Estimated by a model fitted to DFT

compound	method	remark	interfacial work of separation [J/m²]
cubic Cu15Si4(110)/cubic InSb(110)	ML-estimated r2SCAN+rVV10	this method failed a lab check: work of separation	1.6
tetragonal Bi2OS2(001)/tetragonal Sr3Ti2O7(001)	ML-estimated r2SCAN+rVV10	-	0.79
orthorhombic Ti6Ge5(010)/W(100) [Pm-3n]	ML-estimated r2SCAN+rVV10	-	4.37
cubic LaB6(111)/cubic PdGa(111)	ML-estimated r2SCAN+rVV10	-	1.95
tetragonal VNi3(112)/cubic LaB6(111)	ML-estimated r2SCAN+rVV10	-	3.14
Ru(0001) on an AlN(10−10) substrate	ML-estimated r2SCAN+rVV10	this method failed its lab check	2.7
Sr(001) on TaN-ended TaN(10−11) (tungsten carbide structure)	ML-estimated r2SCAN+rVV10	this method has passed no lab check, and failed one on pairs that react	1.96
CoAl(110) on a KCl(110) substrate	ML-estimated r2SCAN+rVV10	this method failed a lab check: a work of adhesion's change between two substrates	0.38